# ML estimates (not first-principles results)

Formula & Symmetry & Method & C13 [GPa] \\
\hline
monoclinic LaMgZn & C2/m, no. 12 & ML-DFT-r2SCAN & 27 \\
tetragonal AlAs2Mg2 & P4/mbm, no. 127 & ML-DFT-r2SCAN & 39 \\
orthorhombic B10La2Rh & Pbam, no. 55 & ML-DFT-r2SCAN & 56 \\
orthorhombic Co11H26La7V & Cmcm, no. 63 & ML-DFT-r2SCAN & 62 \\
hexagonal Al7Ti2 & P63/mmc, no. 194 & ML-DFT-r2SCAN & 56 \\
SrTaF7 & I-4 & ML-DFT-r2SCAN & 31 \\
rhombohedral Al4NiTm & R3, no. 146 & ML-DFT-r2SCAN & 57 \\
Sc5CuZn4 & P4/mmm & ML-DFT-r2SCAN & 66 \\
monoclinic Ga3Ge2La2 & C2/m, no. 12 & ML-DFT-r2SCAN & 38 \\
tetragonal Bi2In9Zn & P4/mmm, no. 123 & ML-DFT-r2SCAN & 39 \\
Ag5Pd4Sn & P4mm & ML-DFT-r2SCAN & 116 \\
tetragonal CePt2Si2 & I4/mmm, no. 139 & ML-DFT-r2SCAN & 124 \\
monoclinic BiGaSb2V3Y4 & C2, no. 5 & ML-DFT-r2SCAN & 42 \\
hexagonal Al12Pd7Zn2 & P-6, no. 174 & ML-DFT-r2SCAN & 95 \\
tetragonal CoIr9W2 & P4/mmm, no. 123 & ML-DFT-r2SCAN & 224 \\
tetragonal NbPd3Ru2 & P4/mmm, no. 123 & ML-DFT-r2SCAN & 179 \\
monoclinic MgMo3O9 & Cc, no. 9 & ML-r2SCAN+U & 33 \\
orthorhombic InLaSi & Imma, no. 74 & ML-DFT-r2SCAN & 45 \\
monoclinic Co15Fe5Li16Sc4 & Pm, no. 6 & ML-DFT-r2SCAN & 33 \\
orthorhombic Ca2Al2O5 (dicalcium aluminate) & Fmmm, no. 69 & ML-DFT-r2SCAN & 88 \\
monoclinic H2MnO10P3 & P21/c, no. 14 & ML-r2SCAN+U & 20 \\
monoclinic C2H3HgCl2N3S & P21/c, no. 14 & ML-r2SCAN+rVV10 & 14 \\
HfTiMn4Cr2Si8 & P3m1 & ML-DFT-r2SCAN & 65 \\
orthorhombic Au4MgZr3 & Pmmm, no. 47 & ML-DFT-r2SCAN & 108 \\